Predictions of a model fitted to DFT for possibly hypothetical materials (not simulated directly):

With ML-r²SCAN+rVV10, we obtain for amorphous Al54B38Hf8 oxynitride with 19% N (remark: a learned potential made the glass) a gravimetric density of 3.46 g/cm^3.